Surrogate-model predictions

Calculations on L12 ScRh3(111)/orthorhombic YGe3(010) with ML-r2SCAN+rVV10 yield a W_sep of 3.91 J m-2.

With ML-r2SCAN+rVV10, we obtain for fcc Al(111)/α-AlAsO4(01-12) (remark: this method failed a lab check: work of separation) a W_sep of 1.66 J m-2.

Calculations on cubic V3Ge(100)/hexagonal AgCoO2(0001) with ML-r2SCAN+rVV10 (remark: this method failed a lab check: work of separation) yield a W_sep of 2.63 J m-2.

Calculations on hexagonal NbAu2(11-20)/monoclinic Nb6C5(110) with ML-r2SCAN+rVV10 yield a W_sep of 3.5 J m-2.

Calculations on rhombohedral Ni3Se2(10-11)/cubic YIr2(100) with ML-r2SCAN+rVV10 yield a W_sep of 2.26 J m-2.

Calculations on orthorhombic FeAl3Si2(110)/cubic Mg2Sn(111) with ML-r2SCAN+rVV10 (remark: this method failed a lab check: work of separation) yield a W_sep of 1.34 J m-2.

With ML-r2SCAN+rVV10, we obtain for P-6m2 MoP(10-11) on R-3m PtCoO2(01-12) a W_sep of 2.63 J m-2.

Calculations on cubic CoAl(100)/hexagonal SrPd5(0001) with ML-r2SCAN+rVV10 yield a W_sep of 4.98 J m-2.

Calculations on R-3m RbSmSe2(10-14) on I-42d SiO2(101) with ML-r2SCAN+rVV10 yield a W_sep of 1.67 J m-2.

Calculations on bcc Nb(110)/β-Mn-type Mo3Al2C(100) with ML-r2SCAN+rVV10 yield a W_sep of 4.73 J m-2.

Calculations on fcc Au(100)/β-ZrMo2O8(001) with ML-r2SCAN+rVV10 (remark: this method failed a lab check: work of separation) yield a W_sep of 0.49 J m-2.

With ML-r2SCAN+rVV10, we obtain for cubic ZrRu(100)/cubic V3Sb(100) a W_sep of 4.49 J m-2.